# Approximate values from a learned model for materials that may not exist (not calculations)

When Al/B-doped TeO$_{2}$ glass (11 cation % Al and 5 cation % B) is calculated with ML-r2SCAN with HSE06's shift (remark: a learned potential made the glass; this method failed a lab check), the estimated Tauc gap is 3.63 eV. When Zr-doped La$_{2}$O$_{3}$ glass (19 cation % Zr) is calculated with ML-r2SCAN with HSE06's shift (remark: a learned potential made the glass; this method failed a lab check), the estimated Tauc gap is 5.02 eV. When Zr$_{32.9}$Pb$_{5.3}$O$_{43.3}$N$_{18.5}$ glass is calculated with ML-r2SCAN with HSE06's shift (remark: a learned potential made the glass; this method failed a lab check), the estimated Tauc gap is 3.10 eV. We ran ML-r2SCAN with HSE06's shift on Nb-B-Ta-O glass (cation ratio Nb:B:Ta = 57:30:13) (remark: a learned potential made the glass; this method failed a lab check) and found that its estimated Tauc gap is 4.29 eV.